glassy (ZnO)0.523(In2O3)0.188(B2O3)0.154(SnO2)0.134
functional: ML-r2SCAN+rVV10
remark: a learned potential made the glass
formation energy: -1.9 eV/atom